Estimates, from a fitted model

Among its properties, CsCo0.1Mn0.9InTe3 has an ML-estimated fundamental band gap of 1.56 electron volts.
Among its properties, Cd3SnTe4 has an ML-estimated fundamental band gap of 1.09 electron volts.